{"compound": "Na₄ZnCdGe₂S₈", "space_group": "I4̄, tetragonal", "system": "Ge antisite on the Zn site", "method": "ML-r2SCAN with HSE06 band edges", "remark": "further charges may be stable", "transition level above valence band (+1/0) [eV]": 1.48}
{"compound": "Ba2BiInS5", "space_group": "Cmc21", "system": "K on Ba's site", "method": "ML-r2SCAN+rVV10 with HSE06 band edges", "remark": "further charges may be stable", "transition level above valence band (+1/0) [eV]": 0.11}
{"compound": "Ag₂CdGeTeSe₃", "space_group": "Cm, monoclinic", "system": "substitutional Ca on the Ag site", "method": "ML-HSE06 hybrid DFT", "remark": "further charges may be stable", "transition level above valence band (+1/0) [eV]": 0.68}
{"compound": "MgBeSn₂As₄", "space_group": "I4̄, tetragonal", "system": "substitutional Fe on the Mg site", "method": "ML-r2SCAN+rVV10 with HSE06 band edges", "remark": "further charges may be stable", "transition level above valence band (+1/0) [eV]": 0.29}
{"compound": "CaTh(AsO₄)₂", "space_group": "I4̄, tetragonal", "system": "substitutional Cr on the Ca site", "method": "ML-r2SCAN with HSE06 band edges", "remark": "further charges may be stable", "transition level above valence band (+1/0) [eV]": 2.91}
{"compound": "Se (selenium)", "space_group": "P3₁21, trigonal", "system": "As at a substitutional site", "method": "ML-r2SCAN+rVV10 with HSE06 band edges", "remark": "further charges may be stable", "transition level above valence band (+1/0) [eV]": 0.18}
{"compound": "Ca₂Hf₇O₁₆", "space_group": "R3̄, rhombohedral", "system": "substitutional Al on the Hf site", "method": "ML-HSE06 hybrid DFT", "remark": "further charges may be stable", "transition level above valence band (+1/0) [eV]": 0.74}
{"compound": "Hg₂GeO₄", "space_group": "Fddd, orthorhombic", "system": "substitutional Cl on the O site", "method": "ML-r2SCAN+rVV10 with HSE06 band edges", "remark": "further charges may be stable", "transition level above valence band (+1/0) [eV]": 2.29}
{"compound": "chalcopyrite MgSnP₂", "system": "H interstitial", "method": "ML-DD-RSH-CAM", "remark": "further charges may be stable", "transition level above valence band (+1/0) [eV]": 1.72}
{"compound": "Ba3Zr2O7", "space_group": "I4/mmm", "system": "Fe on Zr's site", "method": "ML-HSE06 hybrid DFT", "remark": "further charges may be stable", "transition level above valence band (+1/0) [eV]": 0.82}
{"compound": "Cu₂ScGaO₄", "space_group": "P3̄m1, trigonal", "system": "substitutional Fe on the Sc site", "method": "ML-r2SCAN with HSE06 band edges", "remark": "further charges may be stable", "transition level above valence band (+1/0) [eV]": 0.41}
{"compound": "B (boron)", "space_group": "Pnnm, orthorhombic", "system": "H interstitial", "method": "ML-DD-RSH-CAM", "remark": "further charges may be stable", "transition level above valence band (+1/0) [eV]": 2.10}
{"compound": "LuVO4", "space_group": "I41/a", "system": "C on O's site", "method": "ML-HSE06 hybrid DFT", "remark": "further charges may be stable", "transition level above valence band (+1/0) [eV]": 3.02}
{"compound": "Ca₆ThTi₃Cd₂O₁₆", "space_group": "C2/m, monoclinic", "system": "substitutional Na on the Ca site", "method": "ML-r2SCAN with HSE06 band edges", "remark": "further charges may be stable", "transition level above valence band (+1/0) [eV]": 0.56}
{"compound": "AgScO₂", "space_group": "R3̄m, rhombohedral", "system": "substitutional F on the O site", "method": "ML-HSE06 hybrid DFT", "remark": "further charges may be stable", "transition level above valence band (+1/0) [eV]": 3.01}
{"compound": "BaLa₂ZnS₅", "space_group": "I4/mcm, tetragonal", "system": "substitutional Br on the S site", "method": "ML-HSE06 hybrid DFT", "remark": "further charges may be stable", "transition level above valence band (+1/0) [eV]": 2.31}